ML estimates for known or invented materials (not simulated directly):

La₃ScN₄(010) (space group P2/c) by ML-r2SCAN → tensile surface stress averaged over directions 1.45 N/m
KFeTe2 (space group C2/c) by ML-r²SCAN+rVV10 → zero point energy 21.5 meV/atom
TiNi₂ (space group P6₃/mmc) by ML-r2SCAN → daylight through a 10 nm film 16.6 %
CdGaCrS₄ (space group Imma) by ML-r2SCAN → magnetisation 0.002 T
alumotantite (aluminum tantalate) by ML-r²SCAN with spin–orbit coupling → conduction spin splitting coefficient α 0.0000 eV Å
BaCr₃Ge₂Sb₆Rh₂₉ (space group P3m1) by ML-r2SCAN → largest spin moment within a sphere 2.83 μB
P6₃/mmc Ta₄AlC₃(0001) on top of Pm-3m RbMnF₃(100) by ML-r²SCAN+rVV10 → interface dipole 1.36 eV
LaCd₂Ge₂ (space group I4/mmm) by ML-r2SCAN → reflectance (650 nm) 54.5 %
Mg₁₄ZnGe (space group Amm2) by ML-r2SCAN → resistivity times mean free path along worst axis 16.5 ×10⁻¹⁶ Ω m²
BiMoTe₃ (space group R-3) by ML-r²SCAN+rVV10 → gap slope with pressure -60 meV/GPa
amorphous W₆₆Ta₁₉Mo₁₅ (at.%) by ML-r2SCAN (remark: a learned potential made the glass) → mean coordination 12.8
La₂MgPd (space group Fm-3m) by ML-r2SCAN → interband ε2 (2 eV) 16.9